SiTeSe glass (atomic ratio Si:Te:Se = 46:44:10); ML-r2SCAN+rVV10 (remark: a learned potential made the glass); energy of formation ΔEf 0.0 eV/atom
amorphous Fe50Hf36Zr14 oxynitride with 50% N; ML-r2SCAN+rVV10 (remark: a learned potential made the glass); energy of formation ΔEf -2.0 eV/atom
Sr–Al–Ta–O glass (21.9 at.% Sr, 17.6 at.% Al, 3.4 at.% Ta and 57 at.% O); ML-r2SCAN+rVV10 (remark: a learned potential made the glass); energy of formation ΔEf -3.2 eV/atom
Si–Ca–O–N glass (30.2 at.% Si, 7.1 at.% Ca, 53.3 at.% O and 9.4 at.% N); ML-r2SCAN+rVV10 (remark: a learned potential made the glass); energy of formation ΔEf -2.7 eV/atom
glassy CoNiB (atomic ratio Co:Ni:B = 66:13:21); ML-r2SCAN (remark: a learned potential made the glass); energy of formation ΔEf 0.0 eV/atom
Ti–Al–O–N glass (30 at.% Ti, 8 at.% Al, 42.2 at.% O and 19.8 at.% N); ML-r2SCAN+rVV10 (remark: a learned potential made the glass); energy of formation ΔEf -2.7 eV/atom
WTaH glass (atomic ratio W:Ta:H = 49:18:33); ML-r2SCAN (remark: a learned potential made the glass); energy of formation ΔEf 0.1 eV/atom
glassy TaAlGe (atomic ratio Ta:Al:Ge = 51:28:21); ML-r2SCAN+rVV10 (remark: a learned potential made the glass); energy of formation ΔEf -0.1 eV/atom
Sc–Al–O glass (28.4 at.% Sc, 11.6 at.% Al and 60 at.% O); ML-r2SCAN+rVV10 (remark: a learned potential made the glass); energy of formation ΔEf -3.6 eV/atom
Ge–Ti–Sc–O glass (20.4 at.% Ge, 9.2 at.% Ti, 4.4 at.% Sc and 65.9 at.% O); ML-r2SCAN+rVV10 (remark: a learned potential made the glass); energy of formation ΔEf -2.4 eV/atom
Ge–Mg–La–O glass (21.8 at.% Ge, 12.6 at.% Mg, 3.8 at.% La and 61.8 at.% O); ML-r2SCAN+rVV10 (remark: a learned potential made the glass); energy of formation ΔEf -2.3 eV/atom
amorphous In47Al40Sn13 oxide; ML-r2SCAN+rVV10 (remark: a learned potential made the glass); energy of formation ΔEf -2.3 eV/atom
Ti–Ta–O glass (23.6 at.% Ti, 8.3 at.% Ta and 68.1 at.% O); ML-r2SCAN+rVV10 (remark: a learned potential made the glass); energy of formation ΔEf -3.2 eV/atom
Nb–Bi–La–Zr–O glass (25 at.% Nb, 1.8 at.% Bi, 1.8 at.% La, 1.2 at.% Zr and 70.2 at.% O); ML-r2SCAN+rVV10 (remark: a learned potential made the glass); energy of formation ΔEf -2.9 eV/atom
Zr–Ti–O glass (19.7 at.% Zr, 13.7 at.% Ti and 66.7 at.% O); ML-r2SCAN+rVV10 (remark: a learned potential made the glass); energy of formation ΔEf -3.5 eV/atom
GeTeSe glass (atomic ratio Ge:Te:Se = 47:11:42); ML-r2SCAN+rVV10 (remark: a learned potential made the glass); energy of formation ΔEf -0.1 eV/atom
Si–Zr–O–N glass (23.6 at.% Si, 10.6 at.% Zr, 60.5 at.% O and 5.3 at.% N); ML-r2SCAN+rVV10 (remark: a learned potential made the glass); energy of formation ΔEf -3.0 eV/atom
amorphous Co80La13Nb7 oxynitride with 11% N; ML-r2SCAN+rVV10 (remark: a learned potential made the glass); energy of formation ΔEf -1.9 eV/atom
amorphous Si39Sb17Se33Nb11; ML-r2SCAN+rVV10 (remark: a learned potential made the glass); energy of formation ΔEf -0.2 eV/atom
amorphous Co-B-P (30 at.% B and 11 at.% P, balance Co); ML-r2SCAN (remark: a learned potential made the glass); energy of formation ΔEf -0.1 eV/atom
NbGeSe glass (atomic ratio Nb:Ge:Se = 25:29:46); ML-r2SCAN+rVV10 (remark: a learned potential made the glass); energy of formation ΔEf -0.4 eV/atom
AlH glass (atomic ratio Al:H = 55:45, mass density 1.854 g cm⁻³); ML-r2SCAN+rVV10 (remark: a learned potential made the glass); energy of formation ΔEf -0.1 eV/atom
Zr–Ti–La–O glass (19.8 at.% Zr, 9.2 at.% Ti, 5.1 at.% La and 65.8 at.% O); ML-r2SCAN+rVV10 (remark: a learned potential made the glass); energy of formation ΔEf -3.6 eV/atom
amorphous Ni62B20Al18 oxide; ML-r2SCAN+rVV10 (remark: a learned potential made the glass); energy of formation ΔEf -2.1 eV/atom
Zr–Hf–La–O–N glass (20.4 at.% Zr, 8 at.% Hf, 8 at.% La, 53.5 at.% O and 10.2 at.% N); ML-r2SCAN+rVV10 (remark: a learned potential made the glass); energy of formation ΔEf -3.4 eV/atom
Si–Ca–O–N glass (23 at.% Si, 17.3 at.% Ca, 52.5 at.% O and 7.2 at.% N); ML-r2SCAN+rVV10 (remark: a learned potential made the glass); energy of formation ΔEf -2.9 eV/atom
In–Sc–Si–O glass (25.1 at.% In, 10.6 at.% Sc, 3.5 at.% Si and 60.7 at.% O); ML-r2SCAN+rVV10 (remark: a learned potential made the glass); energy of formation ΔEf -2.4 eV/atom
HfBP glass (atomic ratio Hf:B:P = 60:7:33); ML-r2SCAN (remark: a learned potential made the glass); energy of formation ΔEf -0.8 eV/atom
Ti–Si–P–O–N glass (15.3 at.% Ti, 14.1 at.% Si, 9.8 at.% P, 16.4 at.% O and 44.4 at.% N); ML-r2SCAN+rVV10 (remark: a learned potential made the glass); energy of formation ΔEf -1.6 eV/atom
amorphous Ge22Sb26Se52; ML-r2SCAN+rVV10 (remark: a learned potential made the glass); energy of formation ΔEf -0.1 eV/atom
Zr–Nb–P–O glass (20.8 at.% Zr, 6.6 at.% Nb, 4.1 at.% P and 68.5 at.% O); ML-r2SCAN+rVV10 (remark: a learned potential made the glass); energy of formation ΔEf -3.3 eV/atom
amorphous Zr53Hf40La7 oxynitride with 36% N; ML-r2SCAN+rVV10 (remark: a learned potential made the glass); energy of formation ΔEf -2.9 eV/atom